Neural-network predictions for real and hypothetical materials (not simulated directly)

Calculations on HfMgGd2O6 (P21/c) with ML-r2SCAN and HSE06 yield a total infrared intensity of 8583 km/mol.
Calculations on AgTl3Rb3KCs4Br12 (I4/mmm) with ML-r2SCAN+rVV10 and r2SCAN yield a total infrared intensity of 1458 km/mol.
Calculations on OsTl2LiO6 (P21/c) with ML-r2SCAN and HSE06 yield a total infrared intensity of 11168 km/mol.
Calculations on Sc3Cu3Bi4 (I-43d) with ML-r2SCAN+rVV10 and r2SCAN yield a total infrared intensity of 2537 km/mol.